Task: estimate the ML-DFT (r2SCAN) result for the (01-12) facet of O2Zn3 in R-3m, #166.
Answer: work function Φ 4.2 eV

Q: What does ML-DFT (r2SCAN) give for MgSc6Zr in C2/m, #12?
A: The E_f is 0.1 eV per atom.

Q: What does ML-r²SCAN with HSE06 band edges give for Ta2AlC on Si(110), with segregated Mo (remark: this method failed a lab check)?
A: The electron Schottky barrier is 0.3 eV.

Task: estimate the ML-r²SCAN on a learned potential's paths result for Y migration by the vacancy mechanism in Y6Ge4O17 in P2/c (charge: 3, path: the easiest).
Answer: migration barrier 2.0 eV

Task: estimate the ML-r²SCAN with HSE06 band edges result for Ge_i in CaGeO3 garnet (under the most favorable growth conditions for the defect) (remark: further charges may be stable).
Answer: defect formation energy at mid-gap 2.9 eV

Q: What does ML-HSE06 + spin-orbit coupling give for In0.5Al0.5P/In0.125Al0.875As0.9375Sb0.0625 on Si0.75Ge0.25(001) (remark: this method failed a lab check)?
A: The valence-band offset (In0.5Al0.5P minus In0.125Al0.875As0.9375Sb0.0625) is -0.5 eV.

Task: estimate the ML-r²SCAN+rVV10 with HSE06 band edges result for V_B in As2BRb3 in C2/c, #15 (remark: further charges may be stable).
Answer: charge-state transition level (0/-1) referenced to the VBM 1.4 eV

Task: estimate the ML-DFT (r2SCAN) result for the (0001) surface of NaNbO3 in R-3.
Answer: ionization energy 5.5 eV